Estimated by a model fitted to DFT

molybdenite (moly disulfide) (P6₃/mmc, No. 194), Mn–Nb defect pair (MnMo–NbMo) by estimated HSE (remark: shallow levels aren't counted) -> trap level E_t − E_v (-/2-) 1.35 eV
InGaZnO4 (P2/m), Sn on In's site next to interstitial Li, an ordered alloy by surrogate HSE -> pairing energy for Sn_{In}⁺ + Liᵢ⁺ → (Sn_{In}–Liᵢ)²⁺ (positive if bound) -0.39 eV